Machine-learning estimates for possibly hypothetical materials (not simulated directly):

| crystal | space group | case | method | remark | result |
|---|---|---|---|---|---|
| PbSnO3/SrHf0.5Ti0.5O3 on NdScO3(001) | - | - | an ML model of a dielectric-dependent hybrid with spin–orbit coupling | this method failed a lab check | VBM of PbSnO$_{3}$ relative to SrHf$_{0.5}$Ti$_{0.5}$O$_{3}$ 0.75 eV |
| Ca5Sn2 | Ibam | - | ML-LDA | - | estimated energy band gap 0.00 eV |
| non-crystalline Si$_{0.6}$La$_{0.32}$Ta$_{0.08}$O$_{0.94}$N$_{0.627}$ | - | - | ML-r²SCAN | a learned potential made the glass | estimated E$_{g}$ (with band tails) 2.96 eV |
| AlHgS$_{2}$ | P3m1 | - | ML-r2SCAN+rVV10 | - | hole eff. mass 0.76 m0 |
| Y5Ru2Au | I4/mcm | - | ML-r²SCAN | - | ΔH$_{f}$ -0.49 eV per atom |
| K2PtNpO6 | I4/mmm | (001) surface | ML-GGA-PBEsol | - | WF 3.54 eV |
| Y3Ge5 on GaN(000-1) | - | - | ML-r²SCAN | - | interface energy per unit area 0.75 J m-2 |
| Mg$_{8}$TeSe$_{7}$ | F$\bar{4}$3m | - | ML-r²SCAN | - | estimated energy band gap 2.84 eV |